K-terminated KMgF3(001) (cubic perovskite type) covered by AgMg(110) | ML-r2SCAN+rVV10 (remark: this method failed a lab check) | interfacial cleavage energy 0.32 J/m^2
Ta(110) on CaTiO3(100) (orthorhombic perovskite structure) | ML-r2SCAN+rVV10 (remark: this method failed a lab check) | interfacial cleavage energy 2.27 J/m^2
Sn-terminated SrSnO3(010) (orthorhombic perovskite type) covered by V(110) | ML-r2SCAN+rVV10 (remark: this method failed a lab check) | interfacial cleavage energy 4.10 J/m^2
Sn(100) on ZnO(11−20) (wurtzite structure) | ML-r2SCAN+rVV10 (remark: this method failed a lab check) | interfacial cleavage energy 0.84 J/m^2
Ta(110) on InTaO4(010) (wolframite structure) | ML-r2SCAN+rVV10 (remark: this method failed a lab check) | interfacial cleavage energy 2.76 J/m^2
VN(001) (rock salt type) covered by In(101) | ML-r2SCAN+rVV10 (remark: this method failed a lab check) | interfacial cleavage energy 0.98 J/m^2
B-terminated Mo2B(001) (CuAl2 type) covered by Zr(0001) | ML-r2SCAN+rVV10 (remark: this method failed a lab check) | interfacial cleavage energy 4.74 J/m^2
Ca-terminated CaZrO3(010) (orthorhombic perovskite type) covered by Pt(001) | ML-r2SCAN+rVV10 (remark: this method failed a lab check) | interfacial cleavage energy 1.50 J/m^2